ML-r2SCAN predicts that ScIrGaNi₄ (space group P4/mmm) has a formation energy from the elements of -0.4 eV per atom.
ML-r2SCAN with HSE06 band edges predicts that the point defect Vac(Ir) in HfOsIrAl (space group F4̄3m) (in the growth that favours it most) (remark: further charges may be stable) has a formation energy (E_F = E_g/2) of 0.6 eV.
ML-r2SCAN gives the neutral point defect Vac(Ce) in Cs₂LaCeSe₄ (space group P3̄m1) (Ce-rich) a defect formation energy of 5.1 eV.
ML-r2SCAN predicts that Sr₂MnPd₃Sn₄ (space group P4̄m2) has a formation energy from the elements of -0.7 eV per atom.
ML-G0W0 with spin-orbit coupling gives CaAl₂P₂ (space group P6₃/mmc) an estimated band-gap energy of 1.1 eV.
ML-r2SCAN+rVV10 predicts that P63/mmc Er(10-11) on P63/mmc Zn(0001) (remark: this method failed a lab check) has an ideal work of separation of 2.6 J/m2.
ML-r2SCAN+rVV10 gives Ta2Mo2O11 (space group R-3m) a shear modulus of 30 GPa.
an ML model of a learned potential predicts that melt-quenched amorphous Mg₀.₅₈Si₀.₄₂O₀.₇₄N₀.₄₅ has a mass per unit volume of 2.8 g cm⁻³.
ML-r2SCAN gives the (102) MnFeAlSi surface (space group Pmmm) a workfunction of 4.4 eV.
ML-r2SCAN gives AlAsS₄ (space group P4̄2c) a K_0 of 14 GPa.
ML-r2SCAN+rVV10 predicts that the Zn(0001)/GaPO₄(011̄2) interface (remark: this method failed a lab check) has an ideal work of separation of 0.5 J/m2.
an ML model of a dielectric-dependent hybrid+SOC predicts that the junction between β-(Al₀.₆₂₅Ga₀.₃₇₅)₂O₃ and β-(Al₀.₇₅Ga₀.₂₅)₂O₃, coherently strained to (001)-oriented β-Al₀.₇₅Ga₁.₂₅O₃ (remark: this method failed a lab check) has a band offset VBM(β-Al₁.₂₅Ga₀.₇₅O₃) − VBM(β-Al₁.₅Ga₀.₅O₃) of 0.1 eV.